Machine-learning estimates, not calculations

{"formula": "LuRh₂(100)/K(110) interface", "xc": "ML-predicted r²SCAN+rVV10", "ideal work of separation [J/m2]": 1.24}
{"formula": "Y₃Ge₅(010)/MgB₉N(011̄5) interface", "xc": "ML-predicted r²SCAN+rVV10", "remark": "this method failed a lab check: work of separation", "ideal work of separation [J/m2]": 2.84}
{"formula": "Fm-3m MgO(100) on Fm-3m BaF2(111)", "xc": "ML-predicted r²SCAN+rVV10", "ideal work of separation [J/m2]": 0.44}
{"formula": "Sr(111) deposited on polar orthorhombic hafnia-structured ZrO₂(100)", "xc": "ML-predicted r²SCAN+rVV10", "remark": "this method failed a lab check: a work of adhesion's change between two substrates", "ideal work of separation [J/m2]": 1.47}
{"formula": "ZrMo₂(111)/SnS(100) interface", "xc": "ML-predicted r²SCAN+rVV10", "remark": "this method failed a lab check: work of separation", "ideal work of separation [J/m2]": 2.46}
{"formula": "Al(100)/Cd₂GeAs₄(001) interface", "xc": "ML-predicted r²SCAN+rVV10", "remark": "this method failed a lab check: work of separation", "ideal work of separation [J/m2]": 0.94}
{"formula": "La₂Zr₂O₇(110)/B₆As(101̄1) interface", "xc": "ML-predicted r²SCAN+rVV10", "ideal work of separation [J/m2]": 0.97}
{"formula": "Ag(100)/Cu₃VS₄(100) interface", "xc": "ML-predicted r²SCAN+rVV10", "remark": "this method failed a lab check: work of separation", "ideal work of separation [J/m2]": 1.13}
{"formula": "AlO₂H(100)/SbI₃(0001) interface", "xc": "ML-predicted r²SCAN+rVV10", "ideal work of separation [J/m2]": 0.22}
{"formula": "Cu₃Sn(001)/UO₂F₂(0001) interface", "xc": "ML-predicted r²SCAN+rVV10", "remark": "this method failed a lab check: work of separation", "ideal work of separation [J/m2]": 0.35}
{"formula": "R-3m PtCoO2(0001) on Pm-3m ScAl3(111)", "xc": "ML-predicted r²SCAN+rVV10", "ideal work of separation [J/m2]": 6.82}
{"formula": "monoclinic Ga₂O₃(100)/Ba₂BiSbO₆(011̄2) interface", "xc": "ML-predicted r²SCAN+rVV10", "ideal work of separation [J/m2]": 1.1}
{"formula": "TmIn₃(100)/WS₂(0001) interface", "xc": "ML-predicted r²SCAN+rVV10", "remark": "this method failed a lab check: work of separation", "ideal work of separation [J/m2]": 0.84}
{"formula": "Ag₂O(110)/ZrSe₃(001) interface", "xc": "ML-predicted r²SCAN+rVV10", "ideal work of separation [J/m2]": 0.77}
{"formula": "I4/mmm WSi2(110) on Fm-3m Na2Te(111)", "xc": "ML-predicted r²SCAN+rVV10", "remark": "this method failed a lab check: work of separation", "ideal work of separation [J/m2]": 0.66}
{"formula": "Hf₃Si₂(110)/MoGe₂(101) interface", "xc": "ML-predicted r²SCAN+rVV10", "ideal work of separation [J/m2]": 3.99}